Compound & Symmetry & Theory & Ratio of bulk to shear moduli (K/G) \\
\hline
tetragonal PdTiLa & P4/nmm & ML-r2SCAN & 3.91 \\
tetragonal HoTlTe₄ & P4/nbm & ML-r2SCAN+rVV10 & 1.78 \\
Y3Mn7Ga7Sn3As7Pt30 & P1 & ML-r2SCAN & 2.95 \\
ScNi2Sn2Si & I4/mmm & ML-r2SCAN & 2.54 \\
orthorhombic ordered Mg₀.₅Zn₀.₅Se & Pna2₁ & ML-r2SCAN+rVV10 & 2.73 \\
monoclinic BeNa₂GeO₄ & P2₁/c & ML-r2SCAN & 1.74 \\
monoclinic Mn₂NbSi₁₂ & C2/c & ML-r2SCAN & 1.233 \\
ZrTi2Al3 & Cmmm & ML-r2SCAN & 1.57 \\
tetragonal AgAlLa₄ & P4/mmm & ML-r2SCAN & 1.84 \\
orthorhombic HfAu₃In₄ & Pmm2 & ML-r2SCAN & 3.42 \\
Hf4SO7 & Pnma & ML-r2SCAN & 2.21 \\
tetragonal CrGa₆Ca₄O₁₆ & I-4 & ML-r2SCAN & 3.59 \\
tetragonal SnGaRu₄Mg₂ & P4/mmm & ML-r2SCAN & 1.93 \\
Ca2Pt7P4 & Pmn21 & ML-r2SCAN & 3.63 \\
tetragonal CaSr₂Si₂O₇ & P-42₁m & ML-r2SCAN & 2.09 \\
rhombohedral Zr₅C & R-3m & ML-r2SCAN & 2.22 \\
monoclinic CoPr₂Ge₂ & C2/m & ML-r2SCAN & 1.61 \\
rhombohedral Bi₆AuTi₃ & R-3 & ML-r2SCAN & 2.50 \\
orthorhombic NiLaN₂ & Amm2 & ML-r2SCAN & 2.05 \\
orthorhombic AuZrTiN & Cmcm & ML-r2SCAN & 2.25 \\
rhombohedral Ca₁₁Na₂Sb₅As₃ & R3c & ML-r2SCAN+rVV10 & 1.60 \\
triclinic Al₂RhCo & P1 & ML-r2SCAN & 1.73 \\
monoclinic TaHf₂CoC₄ & P2/m & ML-r2SCAN & 1.44 \\
MnSiSe & P4/nmm & ML-r2SCAN & 1.44 \\
NdYTi3Cu3O2 & Cmcm & ML-r2SCAN & 2.04 \\
rhombohedral CoTm₂Ge & R3m & ML-r2SCAN+rVV10 & 1.97 \\
cubic MgPd₄Y & F-43m & ML-r2SCAN & 2.96 \\
orthorhombic InZn₃La₃ & Imm2 & ML-r2SCAN & 2.44 \\
monoclinic Cu₂La₄TeS₄ & C2/m & ML-r2SCAN & 2.15 \\
tetragonal W₅V₂Ti & I4/mmm & ML-r2SCAN & 3.85 \\
tetragonal Y₂NPt₃Si₄ & P-4m2 & ML-r2SCAN & 2.87 \\
tetragonal In₂Pd₃Ir & P4/mmm & ML-r2SCAN & 3.37 \\